These calculated values have been blurred a little, so none is exact

When an Al substitutional on Y next to a F substitutional on O in C-type yttrium(III) oxide is calculated with approximate HSE06, the complex binding energy (Al_Y (q = +1) + F_O (q = +1) → (Al_Y-F_O) (q = +2), positive means attraction) is 0.34 eV.
When a Sn substitutional on Hf next to a Sr substitutional on Hf in monoclinic hafnium dioxide is calculated with approximate HSE06 (remark: the host may rearrange around Sn_Hf–Sr_Hf(+1); a lower state of Sn_Hf–Sr_Hf(+1) may be missing; the host may rearrange around Sr_Hf(+1)), the complex binding energy (Sn_Hf (q = 0) + Sr_Hf (q = +1) → (Sn_Hf-Sr_Hf) (q = +1), positive means attraction) is 0.27 eV.
We ran approximate HSE06 on Al on Hf's site next to Sc on Hf's site in HfZrO4 [Pc] (an ordered alloy) and found that its complex binding energy (Al_Hf (q = -1) + Sc_Hf (q = -1) → (Al_Hf-Sc_Hf) (q = -2), positive means attraction) is 0.23 eV.
We ran approximate HSE06 on O on N's site next to Y on Al's site in wurtzite AlN [P63mc] and found that its complex binding energy (neutral defects, positive means attraction) is 0.7 eV.
When a F substitutional on O next to an Y substitutional on Zr in m-zirconium oxide is calculated with approximate HSE06, the complex binding energy (F_O (q = +1) + Y_Zr (q = 0) → (F_O-Y_Zr) (q = +1), positive means attraction) is 0.37 eV.
We ran approximate HSE06 on a Mg substitutional on Al next to an Al vacancy in theta-aluminium oxide [C2/m] (remark: Mg_Al–v_Al(-4) may not be converged; Mg_Al–v_Al can rearrange into a lower defect; v_Al(-3) may not be converged) and found that its complex binding energy (Mg_Al (q = -1) + V_Al (q = -3) → (Mg_Al-V_Al) (q = -4), positive means attraction) is -0.57 eV.
We ran approximate HSE06 on a Mg substitutional on Ga next to a Zn substitutional on Ga in alpha-gallium(III) nitride and found that its complex binding energy (Mg_Ga (q = -1) + Zn_Ga (q = -1) → (Mg_Ga-Zn_Ga) (q = -2), positive means attraction) is -0.44 eV.
We ran approximate HSE06 on B on Ga's site next to Cu on Ga's site in zinc-blende GaAs [F-43m] and found that its complex binding energy (neutral defects, positive means attraction) is -0.65 eV.
We ran approximate HSE06 on a S substitutional on C next to the H interstitial in 4H-silicon carbide [P6_3mc] and found that its complex binding energy (S_C (q = +2) + H_i (q = -1) → (S_C-H_i) (q = +1), positive means attraction) is 2.02 eV.
We ran approximate HSE06 on a La substitutional on Zr next to a La substitutional on Zr in zircon-type ZrSiO4 and found that its complex binding energy (neutral defects, positive means attraction) is -0.47 eV.
When a C substitutional on O next to a Si substitutional on In in bixbyite indium sesquioxide is calculated with approximate HSE06 (remark: the host may rearrange around C_O–Si_In(+7); C_O–Si_In(+7) may not be converged; C_O(+6) may not be converged), the complex binding energy (C_O (q = +6) + Si_In (q = +1) → (C_O-Si_In) (q = +7), positive means attraction) is -0.21 eV.
We ran approximate HSE06 on In on Ge's site next to S on Ge's site in diamond-cubic Ge [Fd-3m] and found that its complex binding energy (In_Ge (q = -1) + S_Ge (q = +2) → (In_Ge-S_Ge) (q = +1), positive means attraction) is 0.79 eV.
When P on Si's site next to Sn on Si's site in α-quartz SiO2 [P3221] is calculated with approximate HSE06, the complex binding energy (neutral defects, positive means attraction) is 2 eV.
When a substitutional Al impurity next to a substitutional S impurity in cubic C (carbon) [Fd-3m] is calculated with approximate HSE06, the complex binding energy (Al_C (q = -1) + S_C (q = +1) → (Al_C-S_C) (q = 0), positive means attraction) is 1.19 eV.
When Hf on Si's site next to a vacancy of Si in beta-Si3N4 [P63/m] is calculated with approximate HSE06 (remark: Hf_Si–v_Si(0) can rearrange into a lower defect; the host may rearrange around Hf_Si–v_Si(0); Hf_Si–v_Si can rearrange into a lower defect; v_Si can rearrange into a lower defect), the complex binding energy (neutral defects, positive means attraction) is 1.28 eV.
When a B substitutional on Si next to a C substitutional on N in sinoite (disilicon dinitride oxide) is calculated with approximate HSE06 (remark: B_Si–C_N can rearrange into a lower defect), the complex binding energy (Fermi energy at mid-gap, positive means attraction) is -0.45 eV.
We ran approximate HSE06 on a Li substitutional on Ga next to a S substitutional on O in beta-gallia (remark: Li_Ga–S_O(+4) has rearranged away from the named sites; S_O(+4) may not be converged; the host may rearrange around S_O(+4)) and found that its complex binding energy (Li_Ga (q = 0) + S_O (q = +4) → (Li_Ga-S_O) (q = +4), positive means attraction) is 6.82 eV.
When F on O's site next to F on O's site in InGaZnO4 [P2/m] (an ordered alloy) is calculated with approximate HSE06, the complex binding energy (F_O (q = +1) + F_O (q = +1) → (F_O-F_O) (q = +2), positive means attraction) is 0.26 eV.
We ran approximate HSE06 on an Al substitutional on Sn next to a N substitutional on O in rutile stannic oxide [P4_2/mnm] (remark: N_O(+4) may not be converged; the host may rearrange around N_O(+4)) and found that its complex binding energy (Al_Sn (q = 0) + N_O (q = +4) → (Al_Sn-N_O) (q = +4), positive means attraction) is 4.54 eV.
When N on O's site next to Sc on Mg's site in MgO [Fm-3m] is calculated with approximate HSE06, the complex binding energy (N_O (q = 0) + Sc_Mg (q = +1) → (N_O-Sc_Mg) (q = +1), positive means attraction) is -0.25 eV.
We ran approximate HSE06 on a C substitutional on As next to a Te substitutional on As in zinc-blende aluminum arsenide [F-43m] and found that its complex binding energy (neutral defects, positive means attraction) is 2.41 eV.
We ran approximate HSE06 on an Al substitutional on Sc next to a Zr substitutional on Sc in cubic scandium(III) oxide [Ia-3] and found that its complex binding energy (Al_Sc (q = 0) + Zr_Sc (q = +1) → (Al_Sc-Zr_Sc) (q = +1), positive means attraction) is 0.19 eV.
We ran approximate HSE06 on a Ga substitutional on Zn next to a Ga substitutional on Zn in wurtzite zinc(II) oxide and found that its complex binding energy (neutral defects, positive means attraction) is 0.17 eV.
When a substitutional Ge impurity next to a native Si interstitial in diamond cubic silicon is calculated with approximate HSE06, the complex binding energy (Ge_Si (q = 0) + Si_i (q = +2) → (Ge_Si-Si_i) (q = +2), positive means attraction) is 0.08 eV.